Estimates, from a fitted model

# ML-estimated thermal conductivity [W/(m K)]; ML-estimated formation enthalpy [eV/atom]; ML-estimated Debye temperature θ_D [K]; ML-estimated volume per atom [Å³]; ML-estimated highest zone-centre phonon frequency [wavenumbers]
Ho2Zr2Se7: 0.92, -1.76, 240, 24.5, 247
PrH$_{2}$ClO$_{2}$: 1.64, -2.34, 350, 12.89, 2416
Eu$_{5}$Al$_{2}$Sb$_{6}$: 1.25, -0.99, 200, 31.8, 249
Te$_{3}$MoAs$_{4}$: 1.67, -0.13, 210, 24.4, 275
Mg$_{2}$Sn$_{12}$As$_{7}$: 9.7, -0.18, 210, 25.3, 217
Cd0.06Zn0.94Te: 6.0, -0.59, 220, 28.4, 189
RbCr$_{5}$Se$_{8}$: 1.65, -0.82, 250, 21.3, 297
Li$_{3}$NbS$_{4}$: 2.50, -1.30, 270, 21.1, 493
Ni$_{0.19}$Te$_{0.81}$Si: 2.70, -0.15, 260, 24.5, 472
Zn$_{2}$Si (space group Fm-3m): 12.2, -0.05, 400, 17.27, 252
CeOSbS2: 0.91, -1.90, 260, 21.3, 481
BaCaSi: 1.31, -0.50, 240, 32.8, 237
SrAg$_{2}$SnSe$_{4}$: 0.494, -0.78, 160, 26.5, 236
KCrCl$_{4}$: 1.38, -1.71, 210, 25.7, 372
Mg$_{2}$Ge$_{0.2}$Sn$_{0.8}$: 3.76, -0.29, 370, 25.0, 240
BiIn$_{2}$K$_{3}$O$_{6}$: 1.74, -1.70, 340, 15.69, 527
Ba$_{3}$NiPtSe$_{6}$: 0.65, -1.38, 200, 27.4, 241
Ag$_{2}$NiGeTe$_{4}$: 0.72, -0.13, 160, 26.9, 234
Gd2.98Pb0.02Fe5O12: 4.49, -2.54, 490, 12.10, 728
CdAg$_{2}$SnS$_{4}$: 0.97, -0.43, 200, 24.2, 347
InGe$_{2}$Bi$_{3}$Se$_{8}$: 0.57, -0.39, 180, 26.3, 223
NaKO: 2.67, -1.36, 370, 17.13, 314
CaScAg2F7: 0.99, -3.08, 310, 14.03, 538
InAs$_{0.9}$Si$_{0.1}$: 4.40, -0.25, 240, 27.3, 346